Surrogate-model predictions

{"compound": "Au (110)/ferroelectric orthorhombic HfO2 (110)", "method": "ML-predicted r2SCAN+rVV10", "remark": "this method failed a lab check: work of separation", "work of separation [J/m²]": 1.17}
{"compound": "AlF3 (10-11)/Se (10-10)", "method": "ML-predicted r2SCAN+rVV10", "work of separation [J/m²]": 0.19}
{"compound": "LaCd (110)/MoN (10-11)", "method": "ML-predicted r2SCAN+rVV10", "work of separation [J/m²]": 2.67}
{"compound": "film of Be (0001) on ReB2 (11−20) (rhenium diboride type)", "method": "ML-predicted r2SCAN+rVV10", "remark": "this method has passed no lab check, and failed one on pairs that react", "work of separation [J/m²]": 4.33}
{"compound": "I4/m Zr5Te4(110) on P-3m1 Ac2O3(01-11)", "method": "ML-predicted r2SCAN+rVV10", "remark": "this method failed a lab check: work of separation", "work of separation [J/m²]": 0.97}
{"compound": "BaAg5 (11-21)/NbAs (001)", "method": "ML-predicted r2SCAN+rVV10", "work of separation [J/m²]": 2.35}
{"compound": "P-3m1 ZrSe2(0001) on P-3m1 CaI2(0001)", "method": "ML-predicted r2SCAN+rVV10", "work of separation [J/m²]": 0.19}
{"compound": "P63/mmc Mg(0001) on Pca21 CoAsS(120)", "method": "ML-predicted r2SCAN+rVV10", "remark": "this method failed a lab check: work of separation", "work of separation [J/m²]": 1.38}